Rough figures, taken from calculations and perturbed at random.

For P6322 BaAl2O4(0001) on P63/mmc WSe2(0001), the conduction offset (film less substrate) at the approximate r²SCAN+rVV10 with HSE06 band edges level of theory is about 2.23 eV.
The approximate r2SCAN meta-GGA functional places the solute-vacancy binding energy (positive if they attract) for Re migration by the vacancy mechanism in Rh (Fm-3m, fcc, on Rh's site, paired with a vacancy of Rh) at about 0.02 eV.
Here the binding energy (positive if they attract) (between neutral defects) for F_i-In_Ge in germanium is given by approximate HSE06 hybrid DFT as about 1.02 eV.
This section concerns N_O-Al_Zr in monoclinic zirconia, whose lowest energy found relative to the nearest pair (charge -2, 4.63 Å apart) in approximate r2SCAN meta-GGA is about -0.22 eV.
If approximate r2SCAN meta-GGA is used for interstitial N (N_i) diffusion in monoclinic zirconia (P21/c, q=-3) (remark: The r2SCAN search in 96 sites also met a path whose top is at only about 1.2 eV), the resulting migration barrier (within the (1 0 0) plane) is 2.4 eV.
